According to ML-r2SCAN+rVV10, AuCu3-type TmIn$_3$(100)/orthorhombic Sr$_2$Ge(001) (remark: this method failed a lab check) has a work of separation of 1.22 J m⁻². According to ML-r2SCAN meta-GGA, a (001)-oriented surface of terbium copper germanide (Tb$_3$Cu$_2$Ge$_4$) (C2/m) has a work function φ of 4.09 eV. According to ML-r2SCAN+rVV10, MgSi$_7$P$_2$ (I$\bar{4}$m2) has a m$_h$ of 0.46 m_0. According to ML-DFT (PBEsol), the Mn-Co-Ti compound MnCo$_5$Ti$_4$ (P4/mmm) has a ρ(300 K) of 24.0 uOhm cm. According to ML-r2SCAN meta-GGA, Si(100) covered by TiRu, with interfacial B has an interface energy of 1.00 J m⁻². According to ML-HSE06 hybrid DFT, the point defect Vac$_{\mathrm{O}}$ in BiInVLuO$_6$ (P$\bar{1}$) (remark: further charges may be stable) has a (1+/0) defect level above the top of the valence band of 1.61 eV. According to ML-r2SCAN+rVV10, amorphous Al82Ge18 oxide (remark: a learned potential made the glass) has a density ρ of 3.56 g/cm3. According to ML-HSE06 hybrid DFT, the point defect Mg$_{\mathrm{Hg}}$ in mercury beryllium telluride (Hg$_2$BeTe$_3$) (Cmc2$_1$) (remark: further charges may be stable) has a (0/1-) defect level above the top of the valence band of 1.58 eV. At the ML-r2SCAN+rVV10 level, the point defect V$_{\mathrm{C}}^{0}$ in C$_{13}$H$_{16}$N$_4$O$_5$ (Cc) (under carbon-rich conditions) shows a defect formation energy of 0.13 eV. At the ML-r2SCAN with hybrid band edges level, amorphous In0.5Si0.5O0.7N0.7 on 4H-SiC (remark: a learned potential made the glass; this method failed a lab check) shows an electron tunneling barrier of -0.98 eV. According to ML-HSE06 with spin-orbit coupling, Cs7Na7SnAs14Pt7 (Cmcm) has a predicted bandgap energy of 0.83 eV. According to ML-r2SCAN meta-GGA, a (110)-oriented surface of Ca-Sc-Ag-Sn compound CaScAgSn (F$\bar{4}$3m) has a work function φ of 3.36 eV. According to ML-r2SCAN with HSE06 band edges, the point defect Ca$_{\mathrm{Se}}$ in Ca$_2$OSe (I$\bar{4}$2d) (remark: further charges may be stable) has a (1+/0) defect level above the top of the valence band of 3.06 eV. According to ML-r2SCAN meta-GGA, AlIn on amorphous ZrO2 with 7 O/nm² between them (remark: a learned potential made the glass; this method failed a lab check) has an effective work function (EWF) of 3.84 eV. At the ML-HSE06 + spin-orbit coupling level, a Si$_{0.40625}$Ge$_{0.5}$Sn$_{0.09375}$/Al$_{0.0625}$Ga$_{0.9375}$As heterostructure, pseudomorphic on Al$_{0.5}$Ga$_{0.5}$P(001) (remark: this method failed a lab check) shows a VBM of Si$_{0.40625}$Ge$_{0.5}$Sn$_{0.09375}$ relative to Al$_{0.0625}$Ga$_{0.9375}$As of 0.48 eV. At the ML-r2SCAN meta-GGA level, crystalline Zn3Ti on amorphous HfO2 with 2 O/nm² between them (remark: a learned potential made the glass; this method failed a lab check) shows an effective work function (EWF) of 3.98 eV. According to ML-r2SCAN+rVV10, CaLaZr2TeAs4 (P4/mmm) has a predicted bandgap energy of 0.00 eV. According to ML-r2SCAN meta-GGA, the point defect V$_{\mathrm{In}}^{0}$ in manganese indium zirconium sulfide (MnIn$_2$Zr$_2$S$_6$) (C2/m) (under indium-rich conditions) has a defect formation energy of 0.46 eV. At the ML-r2SCAN meta-GGA level, the (001) surface of CaBON (P21/c) (from the bulk band edges) shows an ionization energy of 5.59 eV. According to ML-HSE06 hybrid DFT, the point defect Bi$_{\mathrm{Ge}}$ in ordered Ge$_{0.4375}$Si$_{0.5625}$ (Pm) (remark: further charges may be stable) has a (1+/0) defect level above the top of the valence band of 0.78 eV. At the ML-HSE06 hybrid DFT level, the point defect N$_{\mathrm{i}}$ in Cd$_2$SbN$_3$ (Cmc2$_1$) (remark: further charges may be stable) shows a (1+/0) defect level above the top of the valence band of 1.03 eV. According to ML-r2SCAN+rVV10, from the Fermi surface, yttrium ruthenium boride (YRu$_3$B$_2$) (P6/mmm) has a directionally averaged Drude plasma energy of 4.62 eV. At the ML-r2SCAN+rVV10 level, CsYHgSe3 (Cmcm) (at 300 K) shows an isotopically pure lattice thermal conductivity of 0.96 W/mK. According to ML-r2SCAN+rVV10 with HSE06 band edges, interstitial In in ScInSb3PS9 (Pm) (in the growth that favours it most) (remark: further charges may be stable) has a formation energy ΔE$_f$ with the Fermi level at the center of the bandgap of 1.15 eV.